# Predictions of a model fitted to DFT for real and hypothetical materials (not first-principles results)

We ran ML-DFT-r2SCAN on BeNiB2 (space group Pnma) and found that its min. plasma freq. is 2.35 eV.

When B$_2$Co$_5$MgY$_2$ (space group P4/mbm, tetragonal) is calculated with ML-DFT-r2SCAN, the min. plasma freq. is 1.99 eV.

When FeGa$_3$Ge$_3$PdPt (space group P-6, hexagonal) is calculated with ML-DFT-r2SCAN, the min. plasma freq. is 2.25 eV.

When LaMnCoGe2 (space group I-4m2) is calculated with ML-DFT-r2SCAN, the min. plasma freq. is 1.00 eV.

When Nb6Cr6InB5 (space group Cm) is calculated with ML-DFT-r2SCAN, the min. plasma freq. is 1.48 eV.

When Au$_7$Ba$_2$In$_2$ (space group C2/m, monoclinic) is calculated with ML-DFT-r2SCAN, the min. plasma freq. is 3.16 eV.

When Cl$_5$NTi$_4$ (space group C2/m, monoclinic) is calculated with ML-DFT-r2SCAN, the min. plasma freq. is 0.19 eV.

When In$_7$Pt$_2$Sc (space group I4/mmm, tetragonal) is calculated with ML-DFT-r2SCAN, the min. plasma freq. is 4.16 eV.

When Bi$_3$S$_2$Sc$_6$Te (space group C2/m, monoclinic) is calculated with ML-DFT-r2SCAN, the min. plasma freq. is 2.16 eV.

When MgSn$_2$Zr$_5$ (space group Pbam, orthorhombic) is calculated with ML-DFT-r2SCAN, the min. plasma freq. is 2.20 eV.

When lutetium diboride (space group R-3m, rhombohedral) is calculated with ML-DFT-r2SCAN, the min. plasma freq. is 5.06 eV.

We ran ML-DFT-r2SCAN on Au$_6$CaMg$_6$ (space group Fmmm, orthorhombic) and found that its min. plasma freq. is 5.25 eV.

We ran ML-DFT-r2SCAN on LaPdSn$_3$ (space group Cmmm, orthorhombic) and found that its min. plasma freq. is 1.97 eV.

We ran ML-DFT-r2SCAN on Ga$_3$Mo$_2$N$_3$Zr$_4$ (space group C2/c, monoclinic) and found that its min. plasma freq. is 1.59 eV.

When Bi$_3$Ti$_4$Zn (space group R-3m, rhombohedral) is calculated with ML-DFT-r2SCAN, the min. plasma freq. is 1.39 eV.

We ran ML-DFT-r2SCAN on AgCrIr$_2$ (space group Pmma, orthorhombic) and found that its min. plasma freq. is 2.45 eV.